Surrogate-model predictions

Calculations on Zn substituting for Ge with a single Si vacancy as its nearest neighbour in SiGe, ordered as zinc blende (the real alloy is random) with estimated HSE06 (remark: shallow levels aren't counted) yield a depth of the -2/-3 level below the CBM of 0.05 eV.
Calculations on a single Be interstitial next to one Ga atom in place of a host N atom in wurtzite AlN in P63mc with ML-predicted HSE06 (remark: shallow levels aren't counted) yield a CBM-referenced depth of ε(+2/+1) of 3.41 eV.
With surrogate HSE06, we obtain for substitutional Li on the Hf site directly beside Li substituting for Hf in monoclinic HfO2 (remark: shallow levels aren't counted) a CBM-referenced depth of ε(+1/0) of 5.12 eV.
Calculations on a Mn_B substitution next to Sb substituting for B in zinc-blende BAs with surrogate HSE06 (remark: shallow levels aren't counted) yield a +2/+1 transition level relative to the CBM (downward) of 0.81 eV.
With ML-HSE06, we obtain for carbon replacing a gallium atom paired with indium on the gallium site in zinc-blende GaAs (remark: shallow levels aren't counted) a distance of the +1/-1 level below the conduction band of 0.09 eV.
Calculations on the Zn_Sc-H_i pair in bixbyite Sc2O3 with ML-predicted HSE06 (remark: shallow levels aren't counted) yield a +2/+1 level below the conduction band minimum of 5.29 eV.
Calculations on La at a site normally held by Y with the Si_Y substitutional defect as its nearest neighbour in cubic Y2O3 with ML-HSE06 (remark: shallow levels aren't counted) yield a +2/+1 level below the conduction band minimum of 4.98 eV.
With surrogate HSE06, we obtain for substitutional Mn on the Si sublattice next to substitutional Sn on the Hf sublattice in hafnon, HfSiO4 (remark: shallow levels aren't counted) a depth of the 0/-1 level below the CBM of 4.27 eV.